Surrogate-model predictions

Q: What does ML-predicted r2SCAN+rVV10 give for Al(100)/Y$_{3}$GaO$_{6}$(110) (remark: this method failed a lab check: work of separation)?
A: The work of separation is 1 J/m².